Surrogate-model predictions

| Compound | Space group | Case | Method | Remark | Result |
|---|---|---|---|---|---|
| GaN | - | cadmium–yttrium defect pair (Cd_Ga–Y_Ga) | estimated HSE06 | shallow levels aren't counted | (0/-) CTL above the VBM 0.5 eV |
| Si | - | oxygen–cobalt defect pair (O_Si–Co_i) | ML-estimated HSE06 | shallow levels aren't counted | (0/-) CTL above the VBM 0.98 eV |
| Al2O3 | R-3c | Te migration by the vacancy mechanism, corundum, on O's site, paired with a vacancy of O, charge +2 | surrogate HSE06 | - | migration barrier 3.38 eV |
| A-type La2O3 | - | cobalt–cobalt defect pair (Co_i–Co_i) | ML-predicted HSE06 | shallow levels aren't counted | (3+/2+) CTL above the VBM 2.27 eV |
| alpha-quartz O2Si | - | strontium–vacancy defect pair (Sr_Si–v_Si) | ML-estimated HSE06 | - | binding energy of the complex (energy released on pairing) for neutral defects 4.63 eV |
| monoclinic HfO2 | P21/c | sodium–niobium defect pair (Na_Hf–Nb_Hf) | surrogate HSE06 | - | binding energy of the complex (energy released on pairing) for Na_Hf (q = -3) + Nb_Hf (q = -1) -> (Na_Hf-Nb_Hf) (q = -4) -0.58 eV |
| monoclinic O2Zr | P21/c | lanthanum–sodium defect pair (La_Zr–Na_i) | ML-estimated HSE06 | - | binding energy of the complex (energy released on pairing) for neutral defects 4.73 eV |
| CuAu-I ordered InGaAs2 | P-4m2 | Mg on In's site next to Sb on In's site, an ordered alloy | ML-predicted HSE06 | - | binding energy of the complex (energy released on pairing) for neutral defects 1.11 eV |
| zinc-blende GaAs | F-43m | Si on As's site next to interstitial F | estimated HSE06 | - | binding energy of the complex (energy released on pairing) for Si_As (q = -1) + F_i (q = +1) -> (Si_As-F_i) (q = 0) 0.92 eV |
| rutile O2Ti | - | silicon diffusing interstitially, charge state +2 | ML-predicted HSE06 | - | migration barrier 1.05 eV |
| α-quartz GeO2 | P3121 | tin–nickel defect pair (Sn_Ge–Ni_i) | ML-HSE06 | shallow levels aren't counted | (2+/+) CTL above the VBM 2.09 eV |
| GaP | - | germanium–sulfur defect pair (Ge_Ga–S_P) | estimated HSE06 | - | binding energy of the complex (energy released on pairing) for neutral defects 0.23 eV |